Estimates, from a fitted model

For each compound: ML-estimated band gap [eV]; ML-estimated polycrystalline bulk modulus [GPa]
Al1.95Cu0.1S2.9: 3.25 80
Cs2SnBr0.6Cl5.4: 4.16 10.7
MgCd0.06Zn0.94Se2: 3.25 56
Ga0.47In0.53As0.35P0.65: 1.59 74
Rb2GeAs2: 1.30 18.8
Ba2B6Se11: 2.72 29.3
Al2VIn3S10: 1.95 36.6
CuBi0.86Cr0.14Te2: 0.25 38.2
Na2Ta2PdPtO9: 1.74 111
Gd2Ti2Se2O5: 1.17 106
Ba0.22Ge0.78Se: 1.55 32.2
Co0.8V2.2O4: 1.18 178
Na2Ge17N18: 2.73 112
InLa2.79Ga0.21N4: 1.86 117
Cs2Ni3S4: 1.39 24.8
Y4GaAsS9: 2.23 67
Cs2.7Rb0.3GdP2O8: 6.31 47.7
LiIn0.97Lu0.03Se2: 2.72 35.1
Ag2CdSnSe3S: 1.31 45.7
La6BiN3O6: 1.83 108
Ba4SrP4Cl2O14: 6.97 64
RbAg2TeS6: 2.05 21.9
Ba1.764H2.529I0.85Br0.15: 3.05 26.0
Cs2BaEuSe5: 1.33 23.5
RbYCdHgTe4: 1.51 22.9
TbNd2BrO4: 4.35 86
CsCa(BH4)3: 6.85 16.6
Cd0.06I2Pb0.94 [P63mc]: 2.43 15.4
CsBi2Br7: 2.59 12.5
Na4PbBr6: 3.80 16.8
Er0.72Pr0.28Cl3: 6.08 33.1
Al0.1Ga1.9O3: 5.06 186